Estimated by a model fitted to DFT

| formula | space group | system | theory | migration barrier [eV] |
|---|---|---|---|---|
| monoclinic HfZrO$_{4}$ | Pc | Ca diffusing interstitially, ordered ferroelectric, 2+ charge state | ML-estimated r2SCAN | 2.12 |
| BN | F-43m | Be migration by the interstitial mechanism, zinc-blende, charge +2 | ML-estimated r2SCAN | 1.19 |
| cubic SiGe | F$\bar{4}$3m | Nb diffusing interstitially, ordered zinc-blende, neutral charge state | surrogate r2SCAN | 1.99 |
| hexagonal SiC | P6$_{3}$mc | P diffusing interstitially, 4H, 2+ charge state | ML-estimated r2SCAN | 1.67 |